The (103) surface of TlPTeS2 (Immm) was studied in ML-r2SCAN+rVV10, where its surface energy γ equals 0.24 J/m².
The (011) surface of MnFe3B5 (Cmcm) was studied in ML-DFT-r2SCAN, where its surface energy γ equals 2.32 J/m².
The (11-20) surface of Ba6Y3Ga2GeV6O27 (P-31m) was studied in ML-DFT-r2SCAN, where its surface energy γ equals 1.07 J/m².
Within ML-DFT-r2SCAN, the (110) surface of CsBaP (F-43m) is found to have a surface energy γ of 0.31 J/m².
Within ML-r2SCAN+rVV10, the (01-12) surface of Cs4LaAc3S8 (R-3m) is found to have a surface energy γ of 0.48 J/m².
Within ML-DFT-r2SCAN, the (151) surface of RbLiP2O6 (Fdd2) is found to have a surface energy γ of 0.47 J/m².
Within ML-DFT-r2SCAN, the (013) surface of LaCoH2O2 (Pmc2_1) is found to have a surface energy γ of 0.86 J/m².
The (11-20) surface of CaGaSn (P3m1) was studied in ML-DFT-r2SCAN, where its surface energy γ equals 0.70 J/m².